SrPtAuSb2 (P21/m) / ML-r²SCAN / shear modulus 22.5 GPa
MgSe0.1875Te0.8125/Hg0.6875Zn0.3125Te on GaSb(001) / ML-HSE06 + spin-orbit coupling (remark: this method failed a lab check) / electron barrier from the first layer into the second -1.37 eV
As2Pd3Se8 (P-3m1), N substituting for Se (NSe) / ML-HSE06 (remark: further charges may be stable) / transition level above valence band (+1/0) 0.22 eV
cubic rubidium bromide (100) deposited on monoclinic magnesium metavanadate (001) / ML-r²SCAN+rVV10 (remark: this method failed a lab check) / work of separation 0.31 J/m²
LaO3Sc (P2_1/c) / ML-r²SCAN / shear modulus 71 GPa
ordered In0.5Al0.5Sb (P-4m2), migration of the Al vacancy, ion charge: 3, path: the easiest / ML-r²SCAN+rVV10 on a learned potential's paths / migration barrier 1.80 eV
AuGa2 on a boron arsenide (001) substrate / ML-r²SCAN with HSE06 band edges (remark: this method failed a lab check) / electron barrier 1.34 eV
hexagonal dysprosium(0001) deposited on hexagonal molybdenum disulfide (0001) / ML-r²SCAN+rVV10 (remark: this method failed a lab check) / work of separation 1.73 J/m²
orthorhombic vanadium monoboride (111) deposited on cubic yttrium dodecaboride (110) / ML-r²SCAN+rVV10 (remark: this method failed a lab check) / work of separation 4.60 J/m²
Re2P on a germanium(100) substrate / ML-r²SCAN with HSE06 band edges (remark: this method failed a lab check) / electron barrier 0.59 eV
gallium arsenide/Zn0.9375Cd0.0625S0.8125Te0.1875, strained to InP (001) / ML-HSE06 + spin-orbit coupling (remark: this method failed a lab check) / hole barrier from the first layer into the second 0.73 eV
ZrO2-terminated barium zirconate (001) with a thallium(0001) overlayer / ML-r²SCAN+rVV10 with HSE06 band edges / electron barrier 1.48 eV